Estimates, from a fitted model

Columns: ML-estimated refractive index; ML-estimated bulk modulus [GPa]
Sr2Cr0.9Cl1.1O6 1.81 49.5
NaAsS3 2.17 18.4
rubidium praseodymium fluoride (RbPrF4) 1.50 55
Cu2AsHS5 2.66 38.9
NaCaAs 2.85 40.9
Fe1.05Mn0.01Ge0.96H6O2.4Se3.6 2.07 22.9
Ba0.1AgC0.9O2 (P21/c) 1.89 41.0
Cs6SbS5I 1.92 14.4
barium zirconium lead oxide (BaZrPb3O9) 2.25 111
iron thallium oxide (Fe2Tl4O9) 2.57 159
ordered Al0.5In0.5As 3.19 68
Rb2Sr2(SO4)3 1.56 37.6
Cd(NH3)2Br2 1.74 20.8
KLaGe2O6 1.77 75
Ga0.06Al0.94N 2.12 208
Mg0.75Ni0.25O 1.86 163
Cl2Xe (I4/mmm) 2.01 7.9
Rb2CuI4(H2O)2 1.83 13.1
YTe2MnO7 2.03 69
magnesium silver gold oxide (Mg4AgAuO6) 2.12 135
potassium cadmium bromide (KCdBr3) 1.82 20.2
TmNdO3 2.07 155
lead zirconium titanium oxide (PbZr0.05Ti0.95O3) 2.51 75
Cu2GeS4 2.61 65
TiSe3F16 1.52 12.7
K2Nb2S3O12 1.77 27.7
KS4HSe 2.14 13.2
platinum tungsten oxide (PtWO5) 2.64 130
lithium aluminum fluoride (LiAl2F7) 1.37 74
Nd2SrSb2O7 2.10 72
calcium europium nitride (Ca0.94Eu0.06N6) 1.70 42.8
Mn6ZnGe3SO16 1.80 106